These calculated values have been blurred a little, so none is exact

## Si2N2O (Cmc21), Ga migration by the interstitial mechanism, orthorhombic, charge +1
approximate HSE06 results
migration barrier (along [0 0 1]): 0.7 eV

## Ge (Fd-3m), Mg atom at an interstitial site, q = +2, diamond-cubic
approximate r2SCAN results
kinetic barrier to long-range diffusion (in all three dimensions): 0.72 eV

## wurtzite ZnO (P63mc), copper in place of one zinc atom next to nitrogen on the oxygen site
approximate HSE06 results
+3/+2 level, VBM-referenced: 0.3 eV

## rock-salt MgO, nearest-neighbour pair of N at a site normally held by O and a vacancy on the O sublattice
approximate HSE06 results
pair binding energy at total charge +1: 1.27 eV

## Hf0.5Zr0.5O2 in hafnia's polar orthorhombic form, with Hf and Zr in alternate (001) planes, nearest-neighbor pair of a V_O vacancy and substitutional Al on the Hf sublattice
approximate HSE06 results
binding energy of the 0 complex: 0.31 eV

## α-quartz SiO2 (P3221), Mg atom occupying a Si site next to the O vacancy
approximate HSE06 results
remark: the host may rearrange around Mg_Si–v_O(+2); a lower state of Mg_Si–v_O(+2) may be missing; Mg_Si–v_O(+2) may not be converged; the host may rearrange around Mg_Si(+1); a lower state of Mg_Si(+1) may be missing
binding energy at E_F = the valence band's top: 1.67 eV

## α-Al2O3 (R-3c), first-neighbour pair formed by C on the O sublattice and C on the Al sublattice
approximate HSE06 results
remark: C_Al–C_O(+5) may not be converged; the host may rearrange around C_Al–C_O(+5); C_O(+4) may not be converged; a level of C_Al–C_O may be missing
binding energy (positive if they attract) (C_Al(+1) + C_O(+4) → C_Al–C_O(+5)): 2.71 eV

## m-ZrO2, N on O's site
approximate HSE06 results
position of the +2/-1 level above the VBM: 2.3 eV

## β-Ga2O3, substitutional Zn on the Ga site with one Al atom in place of a host Ga atom as its nearest neighbour
approximate HSE06 results
thermodynamic 0/-1 level above the valence band: 0.49 eV

## GeO2 (P42/mnm), Sn(Ge) diffusing via V(Ge) carrying total charge -4, rutile
approximate HSE06 results
energy barrier for diffusion (excluding formation) (along [0 0 1]): 2.98 eV

## hafnon (HfSiO4), nearest-neighbour configuration of N at a site normally held by O and La on the Hf sublattice
approximate HSE06 results
remark: the host may rearrange around La_Hf–N_O(+3)
binding energy (attraction positive) for La_Hf(-1) + N_O(+4) → La_Hf–N_O(+3): 2.01 eV

## diamond cubic Si (Fd-3m), Se_Si-Cl_i pair
approximate HSE06 results
binding energy (positive if they attract) (between neutral defects): 1.29 eV

## 4H-SiC, single N interstitial in the first coordination shell of Ti substituting for Si
approximate HSE06 results
remark: Ti_Si–N_i can rearrange into a lower defect; N_i can rearrange into a lower defect
binding energy with the Fermi level at the conduction band's bottom: 1.24 eV

## wurtzite GaN, Zn on the Ga sublattice next to Li occupying one Ga site
approximate HSE06 results
remark: the host may rearrange around Li_Ga–Zn_Ga(0)
binding energy of the neutral pair: 0.68 eV

## zinc-blende ZnS (F-43m), nearest-neighbor pair of a vacancy on the Zn site and Cl in place of one S atom
approximate HSE06 results
remark: the host may rearrange around Cl_S–v_Zn(+1)
binding energy (attraction positive) for Cl_S(+1) + v_Zn(0) → Cl_S–v_Zn(+1): 0.8 eV

## hexagonal La2O3, Si_La-Y_La pair
approximate HSE06 results
remark: Si_La–Y_La(-1) has rearranged away from the named sites; the host may rearrange around Si_La–Y_La(-1); a level of Y_La(-1) may be missing
pair binding energy for a Fermi level at the conduction band's bottom: -0.25 eV

## rutile titania, vanadium interstitial migration, q = +5
approximate r2SCAN meta-GGA results
remark: In r2SCAN a form with the displaced host atom further from the guest, or the host further rearranged, lies up to 0.3 eV below the lowest compact form
migration barrier height along [0 0 1]: 0.25 eV

## monoclinic HfO2, Nb_Hf-Sr_Hf complex
approximate HSE06 results
charge transition level (-2/-3) below the conduction band minimum: 0.27 eV

## CoSi2, Ti(Co) diffusing via V(Co), fluorite-type
approximate r2SCAN results
migration barrier (in all three dimensions): 2.88 eV

## β-Si3N4 (P63/m), C on the Si sublattice and the C-on-N substitution on neighbouring sites
approximate HSE06 results
+2/+1 level relative to the VBM: 0.34 eV

## indium monophosphide, vanadium diffusing interstitially, triply positive, unpaired electrons: 2
approximate r²SCAN results
remark: The program warned of excitonic_instability at the lowest form or on the highest hop, so an electronic state may not be the lowest
3D migration barrier: 1.33 eV

## cubic Sc2O3 (Ia-3), vacancy on the O site next to a vacancy on the Sc site
approximate HSE06 results
remark: the host may rearrange around v_O–v_Sc(+2)
transition level above valence band (+2/-1): 1.6 eV

## h-BN (P63/mmc), Al in place of one B atom next to Si on the B site
approximate HSE06 results
remark: some electrons of Al_B(-2) may be the host's own
binding energy with the Fermi level at the conduction band's bottom: 0.42 eV

## C (Fd-3m), substitutional Si on the C site as a nearest neighbour of B occupying one C site
approximate HSE06 results
position of the +1/0 level above the VBM: 0.98 eV

## 2H-AlN, Mg replacing an Al atom next to S on the N site
approximate HSE06 results
transition level above valence band (+1/0): 0.51 eV

## zinc-blende GaSb, mobile interstitial B with charge +1
approximate r2SCAN results
activation energy for migration (in all three dimensions): 0.5 eV

## zinc-blende AlAs, Si in place of one Al atom paired with interstitial H
approximate HSE06 results
association energy for Si_Al(+1) + H_i(-1) → Si_Al–H_i(0): 0.6 eV

## cubic Y2O3 (Ia-3), Ge_Y substitutional defect immediately neighbouring the F_O substitutional defect
approximate HSE06 results
defect-pair binding energy for F_O(0) + Ge_Y(-1) → F_O–Ge_Y(-1): 1.64 eV

## zinc-blende SiGe, nearest-neighbour pair of substitutional P on the Si site and an empty Si lattice site, an ordered alloy
approximate HSE06 results
remark: P_Si–v_Si(-1) can rearrange into a lower defect; P_Si–v_Si can rearrange into a lower defect; P_Si(+1) can rearrange into a lower defect
binding energy of the -1 complex: 0.69 eV

## BAs (F-43m), Pd interstitial [0], zinc-blende
approximate HSE06 results
energy barrier for diffusion (excluding formation) (in all three dimensions): 1.28 eV

## rutile SnO2, nearest-neighbor pair of a Zn_Sn substitution and Sb on the Sn site
approximate HSE06 results
thermodynamic charge transition level (+2/+1) from the valence band: 0.05 eV

## rhombohedral LaAlO3, complex of the H_i defect and the La monovacancy at nearest-neighbour separation
approximate HSE06 results
remark: the host may rearrange around v_La–H_i(+1)
binding energy associated with v_La(0) + H_i(+1) → v_La–H_i(+1): 1.27 eV